These calculated values have been blurred a little, so none is exact

Formula; Space group; Case; Functional; Binding energy evaluated at the conduction band's bottom [eV]
diamond cubic Si; Fd-3m; nearest-neighbour configuration of substitutional Pt on the Si site and one Li atom in an interstitial position; approximate HSE06; 0.86